Surrogate-model predictions

- theta-Al2O3, Mg-Cu pair (MgAl–CuAl): ML-predicted HSE06 (remark: shallow levels aren't counted) (0/-1) acceptor level above the valence band 0.87 eV